Formula  Symmetry  Theory  Result
Sn3Ti5Si2O20  F222  ML-HSEsol  volume per atom 11.0 Å3/atom
LuGaSi  Pnma  ML-r2SCAN  root-mean-square Fermi velocity 5.97 ×10⁵ m/s